Estimates, from a fitted model

ML-estimated high-frequency dielectric constant
BeAg2GeTe4: 10.1
B0.96Ga0.04: 8.6
Ge0.893Sn0.057Se: 14.2
LaCoF6: 2.57
P-3m1 KCo(MoO4)2: 3.68
CsAl(WO4)2: 3.02
ordered MgSi0.5Sn0.5N2: 4.46
Na3PrV2O8: 3.31